Estimates for ideal, clean interfaces

P63/mmc NiSb(10-10) on P4/mbm V3B2(110) by ML-r²SCAN+rVV10 → work of separation 2.99 J/m²
orthorhombic W2C(010) with a hexagonal Ti2AlC(0001) overlayer by ML-r²SCAN+rVV10 → work of separation 5.16 J/m²
fcc Au(111) with an anti-ThCr2Si2-type Gd2BiO2(101) overlayer by ML-r²SCAN+rVV10 → work of separation 1.16 J/m²
monoclinic Ag2SiS3(001) with a rock-salt NiO(100) overlayer by ML-r²SCAN+rVV10 → work of separation 0.76 J/m²